A fitted model's guesses for known or invented materials:

ML-r2SCAN+rVV10 shifted to the HSE06 gap run on Ba3TeF3 [R-3] finished: birefringence at 589 nm = 0.48
ML-r²SCAN run on Mg5 Pd2 Ta1 [Immm] finished: plasmonic quality −ε1/ε2 at 633 nm = 0.42
ML-r²SCAN run on Lu3YO6 [R-3], at 300 K finished: median lifetime (heat carriers) = 43 ps
ML-r2SCAN+rVV10 run on WO3(−101) (monoclinic tungsten trioxide structure)–Mo(110) interface (remark: this method failed a lab check) finished: work of adhesion (at most twice the metal's surface energy) = 1.60 J/m²
ML-r²SCAN run on In2 Rh3 Ti2 [R-3m] (remark: probably metallic, and in good metals electrons carry most of the heat) finished: minimum lattice thermal conductivity = 0.85 W/(m K)
ML-r2SCAN shifted to the HSE06 gap run on O6 Si2 Sn1 [C2/c] finished: refractive index at 589 nm = 1.67
ML-r2SCAN+rVV10 run on GeTe2 [P42/mnm] finished: vibrational free energy (1000 K) = -530 meV/atom
ML-r2SCAN+rVV10 run on C12H10N2Te2 [P2_1] finished: Young's modulus = 12.7 GPa